These calculated values have been blurred a little, so none is exact.

The table lists the approximate r2SCAN+rVV10 with HSE06 band edges Schottky barrier to the conduction band for Cs(110) (Im3̄m) on LiZnP(110) (F4̄3m) (remark: this method failed a lab check: a barrier's change between two metals on one substrate) as 1.0 eV.
With approximate r2SCAN with HSE06 band edges, the Schottky barrier to the conduction band for AlN(0001̄) with a Ni₂Ga₃ overlayer (remark: this method failed its lab check) is 2.4 eV.
For a system consisting of monolayer h-BN on Ni(111), the approximate r2SCAN+rVV10 with HSE06 band edges Schottky barrier to the conduction band is about 2.00 eV.
For the Schottky barrier to the conduction band for 3C-SiC(001) with a VIr₃ overlayer (remark: this method failed its lab check), the approximate r2SCAN with HSE06 band edges value is 0.64 eV.
We consider NiAs2 on diamond(001) (remark: this method failed its lab check), for which the approximate r2SCAN with HSE06 band edges Schottky barrier to the conduction band is about 4.26 eV.
What does approximate r2SCAN+rVV10 with HSE06 band edges give for the Schottky barrier to the conduction band of Fe(110) (Im3̄m) on Mg₂PN₃(100) (Cmc2₁) (remark: this method failed a lab check: a barrier's change between two metals on one substrate)? 3.47 eV.
Here the Schottky barrier to the conduction band for YB₂(112̄0) (P6/mmm) on Se(101̄0) (P3₁21) (remark: this method failed a lab check: a barrier's change between two metals on one substrate) is given by approximate r2SCAN+rVV10 with HSE06 band edges as 0.78 eV.
Within approximate r2SCAN+rVV10 with HSE06 band edges, the Schottky barrier to the conduction band for Pm-3m ZrRh3(110) on Pm-3m LaAlO3(110) (remark: this method failed a lab check: a barrier's change between two metals on one substrate) comes to 0.39 eV.
The table lists the approximate r2SCAN+rVV10 with HSE06 band edges Schottky barrier to the conduction band for MoO₂(101̄) (P2₁/c) on RuAs₂(010) (Pnnm) (remark: this method failed a lab check: a barrier's change between two metals on one substrate) as 0.0 eV.
Approximate r2SCAN with HSE06 band edges | β-Ga₂O₃(001) with a ScSi overlayer (remark: this method failed its lab check) | Schottky barrier to the conduction band | about 0.03 eV
